Surrogate-model predictions

When Al on Sc's site next to Y on Sc's site in cubic Sc2O3 (Ia-3) is calculated with ML-predicted HSE, the binding energy (positive if they attract) (between neutral defects) is 0.2 eV.

When La at the Hf position paired with W at the Si position in hafnon (hafnium(IV) silicate) is calculated with ML-estimated HSE, the binding energy (positive if they attract) (between neutral defects) is 4.15 eV.

When Hf at the Ga position paired with a Ga-site vacancy in hexagonal gallium mononitride is calculated with ML-estimated HSE (remark: shallow levels aren't counted), the transition level above valence band (+1/0) is 0.79 eV.

We ran surrogate r²SCAN on Al-vacancy-assisted migration of Al-site Be in fcc aluminium (Fm-3m, cubic) and found that its migration barrier is 0.92 eV.

We ran surrogate HSE on N hopping between interstitial positions in 3C-carborundum (F-43m, cubic) (q=-2) and found that its migration barrier is 2.28 eV.

We ran surrogate r²SCAN on N-vacancy-assisted migration of N-site C in orthorhombic disilicon dinitride oxide (Cmc21, orthorhombic) (q=0) and found that its migration barrier is 4.58 eV.

We ran ML-predicted HSE on Zr at the In position paired with a F interstitial in InGaZnO4 (indium gallium zinc oxide) (P2/m, monoclinic) (ordered alloy) and found that its binding energy (positive if they attract) (Zr_In(+1) + F_i(0) → Zr_In–F_i(+1)) is 0.29 eV.

We ran surrogate HSE on Ti on C's site next to interstitial Fe in C (Fd-3m) (remark: shallow levels aren't counted) and found that its transition level above valence band (-1/-2) is 5.19 eV.